Predictions of a model fitted to DFT:

Compound; Symmetry; System; Method; Remark; Result
Nb2NiRh5; #139; neutral vacant rhodium site, under rhodium-rich conditions; ML-r2SCAN; -; ΔEf 2.5 eV
Th3SnC; Cmcm; (023) surface; ML-r2SCAN; -; γ_surf 1.2 J m-2
Ba2GeSb2; #14; -; ML-r2SCAN+rVV10; -; heat of formation -1.0 eV atom⁻¹
Cs3CdTe3; #2; -; ML-G0W0 with spin-orbit coupling; -; predicted E_gap 2.5 eV
Ta4RbN2 (023); #63; -; ML-r2SCAN; -; γ_surf 0.9 J m-2
KMgAlSb2; #14; -; ML-r2SCAN; -; directionally averaged lattice thermal conductivity κl at 300 K for a monoisotopic composition (Peierls–Boltzmann equation, r2SCAN) 2.4 W/mK
S in Al at 800 K; -; -; ML-r2SCAN; -; ΔG_seg at grain boundaries -1.0 eV
MnZnPtF6; #163; -; ML-r2SCAN; without LO-TO splitting; ω_max(Γ) 504 cm⁻¹
zirconium; #194; Zn in dilute solid solution; ML-r2SCAN; -; solution energy referenced to the solute's elemental chemical potential -0.1 eV
Cs3ScSb2Te6; C2/m; -; ML-r2SCAN+rVV10; -; conduction-band effective mass 0.5 m_0
La3Y3Te2Se4; #44; -; ML-r2SCAN+rVV10; -; heat of formation -2.0 eV atom⁻¹
interface between AgHf and a-Al2O3; -; -; ML-r2SCAN; a learned potential made the glass; unrelaxed W_sep 1.5 J m-2
a-Sr0.6Be0.4O1.37N0.15 in contact with GaN; -; -; ML-r2SCAN with hybrid band edges; "a learned potential made the glass; this method failed a lab check"; electron injection barrier 1.5 eV
Ba4FePaO8; Cmmm; -; ML-r2SCAN; without LO-TO splitting; ω_max(Γ) 701 cm⁻¹
Au(100)/1L HfS2 junction; -; -; ML-r2SCAN+rVV10 with HSE06 band edges; this method failed a lab check; Schottky barrier to the conduction band 0.3 eV
LiAl2SiAgSe6; #9; temperature: 300; ML-r2SCAN; -; directionally averaged lattice thermal conductivity κl at 300 K for a monoisotopic composition (Peierls–Boltzmann equation, r2SCAN) 1.3 W/mK